Task: estimate the ML-r²SCAN result for tetragonal AgF8Li3Rb4 (I-4, #82).
Answer: mean sound speed 2.0 km/s

Q: What does ML-HSE06, of the electrons alone, at long wavelengths give for monoclinic Gd2MgO6Zr (P21/c, #14)?
A: The refractive index is 2.0.

Task: estimate the ML-r²SCAN result for TlRb2K(TeO3)2 (P321).
Answer: electron mass (in the ab plane) 0.9 m_e

Task: estimate the ML-r2SCAN+U and HSE06 result for monoclinic Ba3NiO9Sb2 (C2/c, #15).
Answer: highest polar longitudinal frequency 763 cm-1

Q: What does ML-r2SCAN+SOC give for trigonal AlH6LiSr (P321, #150)?
A: The valence spin splitting is 0.1 meV.

Q: What does ML-r2SCAN+rVV10 shifted to the HSE06 gap give for LiSbH2Se2 (C2/m)?
A: The predicted onset above band gap is 0.38 eV.

Task: estimate the ML-r²SCAN result for tetragonal In6NbSnTaZr5 (P4/nmm, #129).
Answer: interband ε2 (0.5 eV) 54

Task: estimate the ML-r²SCAN result for rhombohedral AlAu3Ba2La6Ni12 (R3m, #160).
Answer: highest plasma frequency 2.6 eV